Crystal	Symmetry	System	Functional	Solution enthalpy referenced to the pure solute element [eV]
cubic tantalum (Ta)	Im-3m, #229	isolated Sr impurity	ML-r²SCAN	4.22